Surrogate-model predictions

Calculations on the nearest-neighbour pair of Ti at a site normally held by Hf and a single W atom replacing Zr in Hf0.5Zr0.5O2 in hafnia's polar orthorhombic form, with Hf and Zr in alternate (001) planes with ML-HSE06 yield a binding energy (positive if they attract) (Ti_Hf(0) + W_Zr(+2) → Ti_Hf–W_Zr(+2)) of 0.3 eV.
Calculations on Cu on Ga's site next to Y on Ga's site in zinc-blende GaAs in F-43m with estimated HSE06 (remark: shallow levels aren't counted) yield a ε(0/-1) − E_V of 0.22 eV.
Calculations on a C_O substitution paired with a Be interstitial in α-Al2O3 with ML-HSE06 (remark: shallow levels aren't counted) yield a ε(+6/+5) referenced to the valence band edge of 0.96 eV.
Calculations on the Cl interstitial next to a single Li interstitial in silicon with ML-estimated HSE06 (remark: shallow levels aren't counted) yield a transition level for +2/+1 relative to the VBM of 0.67 eV.
Calculations on a Li_Be substitution beside a germanium atom occupying a beryllium site in wurtzite BeO with ML-HSE06 (remark: shallow levels aren't counted) yield an energy of the +1/-1 transition below the conduction band bottom of 3.89 eV.
With ML-predicted HSE06, we obtain for Nb on Sc's site next to Nb on Sc's site in cubic Sc2O3 in Ia-3 a complex binding energy for total charge -1 of 0.67 eV.
With ML-predicted HSE06, we obtain for Mg occupying one Al site with one C atom in place of a host La atom as its nearest neighbour in rhombohedral LaAlO3 a binding energy for all-neutral constituents of 4.19 eV.
With ML-estimated HSE06, we obtain for the nearest-neighbour pair of a single Y atom replacing Sn and P substituting for O in rutile SnO2 in P42/mnm (remark: shallow levels aren't counted) a ε(+5/+4) − E_V of 0.62 eV.
With ML-HSE06, we obtain for C on N's site next to Ta on Si's site in β-Si3N4 (remark: shallow levels aren't counted) a +1/0 level relative to the VBM of 0.81 eV.
With surrogate HSE06, we obtain for S on the O sublattice as a nearest neighbour of substitutional Al on the In site in bixbyite In2O3 in Ia-3 (remark: shallow levels aren't counted) a depth of the +6/+4 level below the CBM of 1.91 eV.
Calculations on Sn on Ga's site next to interstitial Cu in wurtzite GaN with estimated HSE06 (remark: shallow levels aren't counted) yield a transition level above valence band (+2/0) of 2.52 eV.
With ML-estimated HSE06, we obtain for the Ti_Si substitutional defect immediately neighbouring an interstitial C atom in 4H-SiC (remark: shallow levels aren't counted) a position of the 0/-1 level above the VBM of 2.22 eV.
Calculations on the +4 state of interstitial Zr atoms in CaF2 in Fm-3m (fluorite-type) with estimated HSE06 yield a rate-limiting migration barrier of 2.87 eV.
With ML-estimated HSE06, we obtain for the W_Hf substitutional defect with a single Se atom replacing O as its nearest neighbour in polar orthorhombic HfO2 a defect-pair binding energy for Se_O(0) + W_Hf(-6) → Se_O–W_Hf(-6) of 1.13 eV.
With ML-estimated HSE06, we obtain for a Sn atom occupying a W site beside C in place of one Se atom in 2H-WSe2 in P63/mmc (remark: shallow levels aren't counted) a ε(0/-1) referenced to the valence band edge of 0.25 eV.
Calculations on a Mn_i interstitial beside Y in place of one Ga atom in zinc-blende GaP with ML-estimated HSE06 yield a binding energy, neutral complex from neutral partners of 0.21 eV.
With ML-r2SCAN, we obtain for interstitial S diffusion in YOF in R-3m (rhombohedral, charge -2) an activation energy for migration of 1.77 eV.
Calculations on B substituting for Ti next to the Zn_Ti substitutional defect in anatase TiO2 with ML-estimated HSE06 (remark: shallow levels aren't counted) yield a transition level above valence band (0/-1) of 1.11 eV.
With surrogate HSE06, we obtain for one Ga atom in place of a host W atom adjacent to a single O atom replacing S in 2H-WS2 in P63/mmc a complex binding energy with E_F at mid-gap of 0.24 eV.
Calculations on Ge on the Ga site paired with interstitial F in β-Ga2O3 with surrogate HSE06 (remark: shallow levels aren't counted) yield a (+1/0) level measured from the valence band maximum of 0.82 eV.
With ML-predicted HSE06, we obtain for the 1NN complex of the H_i defect with one Na atom in an interstitial position in InGaZnO4 in P2/m (an ordered alloy) a stabilization energy of the pair in H_i(+1) + Na_i(+1) → H_i–Na_i(+2) of -0.16 eV.
Calculations on Ga on Ge's site next to Sb on Ge's site in germanium with estimated HSE06 yield a charge-neutral pair binding energy of 1.19 eV.
With ML-estimated r2SCAN, we obtain for interstitially diffusing Be in charge state 0 in InGaAs2 (ordered zinc-blende) a migration energy of 0.83 eV.
Calculations on a nearest-neighbor pair of interstitial fluorine and a S_O substitution in C-type Y2O3 with ML-predicted HSE06 (remark: shallow levels aren't counted) yield a ε(+2/+1) referenced to the valence band edge of 1.32 eV.